Be4Zn2Ga2Cu2S7 in P1 (temp. 300 K) was studied in ML-DFT-r2SCAN, where its lattice thermal conductivity equals 7 W/(m·K).
Ra5Sb4Se4S7 in Imm2 (at 300 K) was studied in ML-r2SCAN+rVV10, where its lattice thermal conductivity equals 0.6 W/(m·K).
K4Ga3Ge3O12(BH4) in P-43n (temp. 300 K) was studied in ML-DFT-r2SCAN, where its lattice thermal conductivity equals 1.7 W/(m·K).
SrCa2GeSe2S2 in Cm (at 300 K) was studied in ML-r2SCAN+rVV10, where its lattice thermal conductivity equals 2.5 W/(m·K).